formula & symmetry & method & zero point energy [meV/atom] \\
\hline
La₄YSb₅ & No. 87 & ML-r2SCAN+rVV10 & 19.9 \\
Be₂GeSiP₄ & No. 82 & ML-r2SCAN meta-GGA & 66.8 \\
Y3Ni4P4 & Immm & ML-r2SCAN meta-GGA & 39.5 \\
ScGa₂ & No. 194 & ML-r2SCAN meta-GGA & 31.0 \\
LuBiAl2O6 & Imm2 & ML-r2SCAN meta-GGA & 70.3 \\
strontium metaborate (SrB₂O₄) & No. 9 & ML-r2SCAN+U & 108 \\
Zr₄SiC₂Sb & No. 187 & ML-r2SCAN meta-GGA & 48.7 \\
Bi₂Te₂S & No. 160 & ML-r2SCAN+rVV10 & 18.5 \\